Values estimated by a neural network

Co₄Ni(121) surface (Immm) by ML-r²SCAN → electron work function 4.96 eV
manganese arsenide(102) surface (Pnma) by ML-r²SCAN → electron work function 4.67 eV
Cu2Pd (Cmcm), (011) surface by ML-r²SCAN → electron work function 4.69 eV
Ge₆Sr(10-11) surface (R-3m) by ML-r2SCAN+rVV10 → electron work function 4.18 eV
Cu₂Y(110) surface (Fd-3m) by ML-r²SCAN → electron work function 3.60 eV
Fe₃GaPt₄(112) surface (I4/mmm) by ML-LDA → electron work function 4.91 eV
Ni2AsSe (P4/mmm), (100) surface by ML-r²SCAN → electron work function 5.00 eV
TmPd2Ge2 (I4/mmm), (103) surface by ML-r²SCAN → electron work function 4.32 eV